According to ML-r²SCAN+rVV10 with HSE06 band edges, P63/mmc Ti(10-10) on Fm-3m BaO(100) (remark: this method failed a lab check) has an electron barrier of 0.06 eV.